Machine-learning estimates for materials that may not exist (not first-principles results)

ML-RPBE run on CoPd5 [Cmmm], (131) surface finished: *OH adsorption energy ΔE from RPBE = 0.4 eV
ML-r2SCAN run on Y2OsIr3 [F-43m] finished: estimated band gap E_g = 0.0 eV
an ML model of the study of adsorption in HSE06 (starting from r2SCAN's structures) run on BaCu2O4 [P4/mnc], (100) face finished: E_ad of F using HSE06 = 1.8 eV
ML-r2SCAN run on SmCo2Mg [Pmma], one cobalt and one magnesium atom with their lattice sites swapped, charge: 0 finished: close anti-site pair energy = 1.0 eV
ML-r2SCAN run on Sr3Al2O9 [P-4m2], (001) face finished: surface energy = 0.7 J/m2
ML-r2SCAN+rVV10 run on Y3ZnONSe3 [R-3], (02-21) face finished: valence band maximum below the vacuum level = 5.0 eV
ML-r2SCAN+rVV10 run on amorphous In–As–Se (2 at.% In, 20 at.% As and 78 at.% Se) (remark: a learned potential made the glass) finished: E = 14 GPa
an ML model of the study of adsorption in HSE06 (starting from r2SCAN's structures) run on RbSn3As3 [Imm2], (001) face finished: E_ad of O using HSE06 = 1.2 eV